Estimates for ideal, clean interfaces

{"compound": "CrB(021) [Cmcm] grown on MoP2(021) [Cmc21]", "method": "ML-r2SCAN+rVV10", "work of interfacial separation [J m-2]": 4.05}
{"compound": "BaNb4O6(001) [P4/mmm] grown on Zr3AlN(001) [Cmcm]", "method": "ML-r2SCAN+rVV10", "work of interfacial separation [J m-2]": 2.15}
{"compound": "MoN(10-11) [P63mc] grown on PdF4(010) [Fdd2]", "method": "ML-r2SCAN+rVV10", "remark": "this method failed a lab check: work of separation", "work of interfacial separation [J m-2]": 5.17}
{"compound": "HoRh(110) [Pm-3m] grown on CuInSe2(110) [I-42d]", "method": "ML-r2SCAN+rVV10", "remark": "this method failed a lab check: work of separation", "work of interfacial separation [J m-2]": 1.94}
{"compound": "Hf5Te4(110) [I4/m] grown on ZrRu(110) [Pm-3m]", "method": "ML-r2SCAN+rVV10", "work of interfacial separation [J m-2]": 1.96}
{"compound": "P63/mmc Ti2GaN(10-10) on P-4m2 HgCdTe2(112) [zincblende (110)]", "method": "ML-r2SCAN+rVV10", "remark": "this method failed a lab check: work of separation", "work of interfacial separation [J m-2]": 1.07}
{"compound": "VTc(111) [Pm-3m] grown on HgIn(01-12) [R-3m]", "method": "ML-r2SCAN+rVV10", "work of interfacial separation [J m-2]": 2.91}
{"compound": "Mg(0001) [P63/mmc] grown on AlGaN2(100) [Pmc21] [wurtzite (11-20)]", "method": "ML-r2SCAN+rVV10", "remark": "this method failed a lab check: work of separation", "work of interfacial separation [J m-2]": 1.55}
{"compound": "MnGa(001) [P4/mmm] grown on PtSi(101) [Pnma]", "method": "ML-r2SCAN+rVV10", "work of interfacial separation [J m-2]": 3.52}
{"compound": "Mo2B(001) [I4/mcm] grown on YPt2(100) [Fd-3m]", "method": "ML-r2SCAN+rVV10", "work of interfacial separation [J m-2]": 4.07}
{"compound": "Sr(111) on HfO2(110) (polar orthorhombic hafnia type)", "method": "ML-r2SCAN+rVV10", "remark": "this method failed a lab check: a work of adhesion's change between two substrates", "work of separation (WoS) [J m-2]": 1.46}
{"compound": "Ni(111) [Fm-3m] grown on TiSe2(0001) [P-3m1]", "method": "ML-r2SCAN+rVV10", "work of interfacial separation [J m-2]": 1.57}
{"compound": "Pb(111) [Fm-3m] grown on PdTe2(0001) [P-3m1]", "method": "ML-r2SCAN+rVV10", "work of interfacial separation [J m-2]": 0.9}
{"compound": "Im-3m W(110) on I-42d CuInTe2(110)", "method": "ML-r2SCAN+rVV10", "remark": "this method failed a lab check: work of separation", "work of interfacial separation [J m-2]": 2.07}
{"compound": "P4/mbm Mo3B2(201) on P6/mmm AlB2(10-11)", "method": "ML-r2SCAN+rVV10", "work of interfacial separation [J m-2]": 4.09}
{"compound": "YSb(100) [Fm-3m] grown on KLaS2(10-14) [R-3m]", "method": "ML-r2SCAN+rVV10", "remark": "this method failed a lab check: work of separation", "work of interfacial separation [J m-2]": 1.02}
{"compound": "Pt(111) [Fm-3m] grown on MgV2O6(001) [C2/m]", "method": "ML-r2SCAN+rVV10", "remark": "this method failed a lab check: work of separation", "work of interfacial separation [J m-2]": 0.98}
{"compound": "V(100) [Im-3m] grown on SiSe2(010) [Ibam]", "method": "ML-r2SCAN+rVV10", "remark": "this method failed a lab check: work of separation", "work of interfacial separation [J m-2]": 2.71}
{"compound": "Rh(100) [Fm-3m] grown on LiBr(100) [Fm-3m]", "method": "ML-r2SCAN+rVV10", "remark": "this method failed a lab check: work of separation", "work of interfacial separation [J m-2]": 0.83}
{"compound": "MgTe2(100) [Pa-3] grown on SiO2(001) [P41212]", "method": "ML-r2SCAN+rVV10", "work of interfacial separation [J m-2]": 1.76}
{"compound": "Zn(0001) on TiSi2(111) (C49 structure)", "method": "ML-r2SCAN+rVV10", "remark": "this method has passed no lab check, and failed one on pairs that react", "work of separation (WoS) [J m-2]": 1.48}
{"compound": "La(111) on delafossite-structured PdCoO2(01−12)", "method": "ML-r2SCAN+rVV10", "remark": "this method has passed no lab check, and failed one on pairs that react", "work of separation (WoS) [J m-2]": 3.29}
{"compound": "Ti2GaN(0001) [P63/mmc] grown on FeNi3(111) [Pm-3m]", "method": "ML-r2SCAN+rVV10", "work of interfacial separation [J m-2]": 5.67}
{"compound": "ZrSi2(001) [Cmcm] grown on NdSe(100) [Fm-3m]", "method": "ML-r2SCAN+rVV10", "work of interfacial separation [J m-2]": 1.52}
{"compound": "WTe2(001) [Pmn21] grown on Ca3VN3(001) [Cmcm]", "method": "ML-r2SCAN+rVV10", "remark": "this method failed a lab check: work of separation", "work of interfacial separation [J m-2]": 0.87}
{"compound": "Pm-3m PaIr3(110) on P63/mmc Cd(10-11)", "method": "ML-r2SCAN+rVV10", "work of interfacial separation [J m-2]": 3.21}
{"compound": "Ta2Ni(110) [I4/mcm] grown on Ni3Si(110) [Pm-3m]", "method": "ML-r2SCAN+rVV10", "work of interfacial separation [J m-2]": 5.76}
{"compound": "TaIr3(100) [Pm-3m] grown on Na(110) [Im-3m]", "method": "ML-r2SCAN+rVV10", "work of interfacial separation [J m-2]": 1.74}
{"compound": "I4/mmm Pt2Si(100) on R-3m NaLuS2(10-14)", "method": "ML-r2SCAN+rVV10", "remark": "this method failed a lab check: work of separation", "work of interfacial separation [J m-2]": 0.94}
{"compound": "Na(110) [Im-3m] grown on Nb3Si2(100) [P4/mbm]", "method": "ML-r2SCAN+rVV10", "work of interfacial separation [J m-2]": 1.26}
{"compound": "Rh2P(100) [Fm-3m] grown on CdTe(110) [F-43m]", "method": "ML-r2SCAN+rVV10", "remark": "this method failed a lab check: work of separation", "work of interfacial separation [J m-2]": 2.36}
{"compound": "MoC(10-10) [P-6m2] grown on LaAsTe(001) [Pnma]", "method": "ML-r2SCAN+rVV10", "remark": "this method failed a lab check: work of separation", "work of interfacial separation [J m-2]": 1.57}